# Output of a DFT surrogate

[ML-DFT-r2SCAN] orthorhombic sodium platinum germanide (Na₂Pt₂Ge) (Immm), Pt–Ge exchange defect, charge: 0: defect formation energy E_form of a closely spaced antisite pair = 1.29 eV
[ML-DFT-r2SCAN] tetragonal barium ruthenium rhodium silicide (Ba₂RuRh₃Si₄) (P4̄m2), Rh–Ru exchange defect, charge: 0: defect formation energy E_form of a closely spaced antisite pair = -0.03 eV
[ML-DFT-r2SCAN] tetragonal Cr-Pt-In compound CrPt₉In₂ (P4/mmm), In–Cr exchange defect, charge: 0: defect formation energy E_form of a closely spaced antisite pair = -0.08 eV
[ML-DFT-r2SCAN] hexagonal yttrium palladium boride (YPd₃B₂) (P6/mmm), Pd–Y exchange defect, charge: 0: defect formation energy E_form of a closely spaced antisite pair = 2.70 eV
[ML-DFT-r2SCAN] cubic Y-Hf-Al compound Y₃Hf₆Al₂ (Im3̄m), Al–Hf exchange defect, charge: 0: defect formation energy E_form of a closely spaced antisite pair = 0.60 eV
[ML-DFT-r2SCAN] orthorhombic NSb (Pbca), Sb–N exchange defect, charge: 0: defect formation energy E_form of a closely spaced antisite pair = 3.75 eV
[ML-r2SCAN+U] V5Mo3O20 (P1), V and Mo on each other's sites, charge: 0: defect formation energy E_form of a closely spaced antisite pair = -0.19 eV
[ML-DFT-r2SCAN] orthorhombic CsRbSeS (Pbca), Rb–Cs exchange defect, charge: 0: defect formation energy E_form of a closely spaced antisite pair = 0.18 eV
[ML-DFT-r2SCAN] cubic niobium cadmium nitride (Nb₃Cd₃N) (Fd3̄m), Nb–Cd exchange defect, charge: 0: defect formation energy E_form of a closely spaced antisite pair = 2.44 eV
[ML-DFT-r2SCAN] tetragonal barium palladium arsenide (BaPd₂As₂) (I4/mmm), As–Pd exchange defect, charge: 0: defect formation energy E_form of a closely spaced antisite pair = 1.35 eV
[ML-DFT-r2SCAN] tetragonal Ni₃CS₄ (I4̄2m), Ni–C exchange defect, charge: 0: defect formation energy E_form of a closely spaced antisite pair = 2.10 eV
[ML-DFT-r2SCAN] hexagonal Cu-Pd-Ni compound CuPdNi (P6̄2m), Ni–Cu exchange defect, charge: 0: defect formation energy E_form of a closely spaced antisite pair = -0.04 eV
[ML-DFT-r2SCAN] tetragonal Ni-Pt-Zn compound NiPtZn₂ (P4/mmm), Ni–Pt exchange defect, charge: 0: defect formation energy E_form of a closely spaced antisite pair = 0.16 eV
[ML-DFT-r2SCAN] Ir2MnAl (Fm-3m), Al and Mn on each other's sites, charge: 0: defect formation energy E_form of a closely spaced antisite pair = 0.20 eV
[ML-DFT-r2SCAN] rhombohedral Y-Th-Co compound Y₂ThCo (R3), Y–Co exchange defect, charge: 0: defect formation energy E_form of a closely spaced antisite pair = 2.44 eV
[ML-DFT-r2SCAN] cubic Ta-Sn compound Ta₃Sn (Fm3̄m), Ta–Sn exchange defect, charge: 0: defect formation energy E_form of a closely spaced antisite pair = 0.39 eV